| Crystal | Space group | Theory | Static dielectric constant κ |
|---|---|---|---|
| BaLaTaGe₂O₉ | P1̄ | ML-r²SCANh | 14.8 |
| Rb₄OCl₂ | I4̄2d | ML-DFT-r2SCAN | 8.1 |